Formula	Symmetry	System	Functional	Remark	Result
ZrCo8Ge3O16	Imma, No. 74	-	ML-r2SCAN+U and HSE06	-	strongest infrared line 522 cm-1
Sc8NiZn3	P6_3mc, No. 186	-	ML-r2SCAN meta-GGA	-	density 4.22 g/cm³
MgBeS2	Pna21	S on Mg's site	ML-DD-RSH-CAM	further charges may be stable	transition level below conduction band (+1/0) 3.93 eV
ZrTiAu2S2	Imm2	-	ML-r2SCAN meta-GGA	-	lowest plasma frequency 1.45 eV
MoAs3PO12	P1, No. 1	-	ML-r2SCAN+U	-	electron density of states mass 7.8 m_e
SrZnNiO3	P2_1/m, No. 11	-	ML-r2SCAN+U	-	hole density of states mass 6.1 m_e
Ba3Ga3Au8	Immm, No. 71	-	ML-r2SCAN meta-GGA	-	permittivity at 633 nm (ε1) -6.3
Hf2Zr4Ti4Sn	R-3m, No. 166	-	ML-r2SCAN meta-GGA	-	rms Fermi velocity 2.02 ×10⁵ m/s